Properties predicted by machine learning for possibly hypothetical materials:

Calculations on LiZnAlTe3 (space group No. 8) (absolute temperature 300 K) with ML-r²SCAN+rVV10 yield a tunnelling percent of conductivity of 0.5.

With ML-r²SCAN, we obtain for BaYO(BO3) (space group Pnma) (at 300 K) a tunnelling percent of conductivity of 12.3.

With ML-r²SCAN, we obtain for AcB2O4Br (space group No. 123) (absolute temperature 300 K) a tunnelling percent of conductivity of 5.6.

With ML-r²SCAN, we obtain for LiAlAgBiTe4 (space group No. 26) (absolute temperature 300 K) a tunnelling percent of conductivity of 9.4.